Properties predicted by machine learning for real and hypothetical materials

cubic Pd$_2$Lu$_2$O$_7$ (space group Fd$\bar{3}$m) / ML-r2SCAN + spin-orbit coupling / energy separation of the spin-split valence bands: 0.00 meV
monoclinic Al$_5$CuSe$_8$ (space group C2) / ML-r2SCAN + spin-orbit coupling / energy separation of the spin-split valence bands: 0.10 meV
triclinic C$_{20}$H$_{14}$ClNO$_2$ (space group P$\bar{1}$) / ML-r2SCAN + spin-orbit coupling / energy separation of the spin-split valence bands: 0.00 meV
monoclinic InLiAs$_2$O$_7$ (space group C2) / ML-r2SCAN + spin-orbit coupling / energy separation of the spin-split valence bands: 0.09 meV